Values estimated by a neural network for known or invented materials.

Ge in Fd3̄m, substitutional Se (SeGe) by ML-HSE06 hybrid DFT (remark: further charges may be stable) -> transition level above valence band (+1/0) 0.57 eV
Mo₃Ru–a-HfO₂ interface, with 2 O/nm² at the interface by ML-r2SCAN meta-GGA (remark: a learned potential made the glass) -> unrelaxed work of separation 2.98 J/m²